I4/mcm TlInSe2(211) on P63/mmc Al5C3N(0001), fit 2 / ML-r2SCAN+rVV10 with HSE06 band edges / valence band offset ΔE_v (positive if lower in Al5C3N): 0.19 eV